Surrogate-model predictions

a hexagonal BaNiO₃(11-20)/B1 LuN(100) stack was studied in ML-r2SCAN+rVV10, where its work of interfacial separation equals 1.4 J m-2.
Within ML-r2SCAN+rVV10, Mo(110) on Sn-ended CaSnO3(010) (orthorhombic perovskite structure) (remark: this method failed a lab check: a work of adhesion's change between two substrates) is found to have a work of separation (WoS) of 3.1 J m-2.
Within ML-r2SCAN+rVV10, an orthorhombic TiSi(110)/trigonal Ta₂C(10-10) stack is found to have a work of interfacial separation of 4.6 J m-2.
Within ML-r2SCAN+rVV10, a CrSi2-type TaGe₂(10-11)/tetragonal Pt₂Si(101) stack is found to have a work of interfacial separation of 2.5 J m-2.
Fm-3m LaMg3(110) on R-3c Ba3W2O9(01-12) was studied in ML-r2SCAN+rVV10 (remark: this method failed a lab check: work of separation), where its work of interfacial separation equals 1 J m-2.
a cubic ScAs(100)/tetragonal Si₃Ge(110) [diamond structure (100)] stack was studied in ML-r2SCAN+rVV10 (remark: this method failed a lab check: work of separation), where its work of interfacial separation equals 1.6 J m-2.
Within ML-r2SCAN+rVV10, an orthorhombic ScGe(010)/orthorhombic perovskite YScO₃(100) stack (remark: this method failed a lab check: work of separation) is found to have a work of interfacial separation of 1.6 J m-2.
a TiO₂(110) [P4₂/mnm]/cubic Li₂Se(110) stack was studied in ML-r2SCAN+rVV10, where its work of interfacial separation equals 0.6 J m-2.
Within ML-r2SCAN+rVV10, the V₂C(110) (ζ-Fe2N structure)/Sn(100) interface (remark: this method has passed no lab check, and failed one on pairs that react) is found to have a work of separation (WoS) of 2.7 J m-2.
a tetragonal V₃B₂(100)/cubic CoAl(100) stack was studied in ML-r2SCAN+rVV10, where its work of interfacial separation equals 6.4 J m-2.
a rhombohedral NaInS₂(10-14)/orthorhombic Rb₂S₃(110) stack was studied in ML-r2SCAN+rVV10, where its work of interfacial separation equals 0.3 J m-2.
a body-centered cubic Li(110)/orthorhombic SrHfO₃(001) stack was studied in ML-r2SCAN+rVV10 (remark: this method failed a lab check: work of separation), where its work of interfacial separation equals 1.1 J m-2.